Formula & Symmetry & Functional & Estimated E$_{gap}$ [eV] \\
\hline
PSe2 & P21 & ML-HSE & 1.88 \\
Ba$_3$Hg$_4$Te$_5$SeS & P$\bar{1}$ & ML-HSE & 1.71 \\
BaSrSc$_2$N$_2$O$_2$ & Pmma & ML-HSE & 2.19 \\
Ca$_4$ZnSi$_2$N$_6$ & Fddd & ML-HSE & 3.41 \\
ZnPbS2 & P21/c & ML-HSE & 2.50 \\
La2Ag12Al5 & P2/m & ML-HSE & 0.00 \\
ZrMo$_6$S$_8$ (zirconium molybdenum sulfide) & P$\bar{1}$ & ML-HSE & 0.92 \\
CaO$_2$ (calcium oxide) & C2/c & ML-HSE06+D3 & 5.38 \\